Estimates from a network trained on simulations for possibly hypothetical materials (not simulated directly).

According to ML-HSE06 + SOC, a Ge0.1875Si0.8125/Ge0.75Si0.25 heterostructure, (001) orientation, at the in-plane lattice constant of Si0.8125Ge0.1875 (remark: this method failed a lab check) has a barrier height for holes going from Si0.8125Ge0.1875 to Si0.25Ge0.75 of -0.58 eV. According to ML-r²SCAN, La7Co2Ga2(010) (space group Cmmm) has a surface energy per unit area of 0.67 J/m². At the ML-r2SCAN+rVV10 with HSE06 band edges level, Ni5Ge3(100) [C2] deposited on Mg4Nb2O9(0001) [P-3c1] (remark: this method failed a lab check) shows an n-type barrier height of 1.92 eV. According to ML-r2SCAN+rVV10, Nb2Se3(10-1) [P21/m] grown on PrOBr(001) [P4/nmm] (remark: this method failed a lab check) has a work of separation of 0.27 J/m². According to ML-r²SCAN, Cs6AlP3 (space group P21/m) has an electronic part of the relative permittivity at the r²SCAN level of 6.04. At the ML-r²SCAN level, NiCuP4 (space group P2/m) shows a bulk modulus K of 125 GPa. At the ML-PBEsol level, KLu2Te4 (space group R-3m) shows a bulk modulus K of 23.8 GPa. At the ML-r²SCAN level, La5Sc2In7IrN8 (space group P-4m2) shows a predicted band-gap energy of 0.00 eV. According to ML-r2SCAN+rVV10, Cu3Au(111) in contact with N-terminated Ta2N(−12−11) (remark: this method failed a lab check) has a work of separation of 2.74 J/m². At the ML-r2SCAN, quasi-harmonic to first order level, CrRh4Zn3 (space group P4/mmm) shows an average linear CTE at 300 K (r2SCAN) of 10.5 10⁻⁶/K. At the ML-r2SCAN+U level, Mg3Mn2O5 (space group R-3m) (remark: without LO-TO splitting) shows a highest optical phonon frequency at Γ of 590 cm⁻¹. According to ML-r2SCAN+U+rVV10, Sm2Gd2Cu2TiO10 (space group P21) has a shear modulus of 71 GPa. At the ML-r²SCAN level, Bi3H6C2SeCl11 (space group P3m1) shows a bulk modulus K of 10.2 GPa. According to ML-r2SCAN+rVV10, Cs2HgSe (space group Fm-3m) has an electron effective mass of 0.46 mₑ. According to ML-HSE06, ordered Na0.5Li0.5Nb3O8 (space group Cmcm) has a high-frequency dielectric constant of 4.11. At the ML-r²SCAN level, CaGa2GeAs4 (space group I-42m) shows a predicted band-gap energy of 0.18 eV. At the ML-r2SCAN+rVV10 level, Rb6BaSn2P24 (space group P321) shows an effective mass (holes) of 3.5 mₑ. At the ML-r2SCAN+rVV10 with HSE06 band edges level, Bi(0001) on La2SiO5(−101) (X1 oxyorthosilicate structure) shows an n-type barrier height of 3.26 eV. At the ML model of the study of adsorption in HSE06 (starting from r2SCAN's structures) level, SnMo2O7(110) (space group C2/c) shows an E_ads(H) from HSE06 of -0.37 eV. According to ML-r²SCAN, the interface between largely disordered RuZr and a-HfO2, interfacial oxygen 2 nm⁻² (remark: a learned potential made the glass; this method failed a lab check) has an effective work function of 3.78 eV. According to ML-r²SCAN, the indium–lithium anti-site defect pair in LiInF4 (space group C2/c) (charge: 0) has an E_f (close antisite pair) of 1.58 eV. According to ML-r²SCAN, a neutral Ca vacancy in CaMn2Zn5 (space group I4/mcm) (Ca-rich) has an E_f of 2.57 eV. According to ML-r²SCAN, ZrNp2RuO8 (space group Pc) has an effective mass (holes) of 6.4 mₑ. At the ML-HSE06 level, Sm2PdS4 (space group I4/mmm) (remark: 4f levels left out) shows a predicted band-gap energy of 0.00 eV.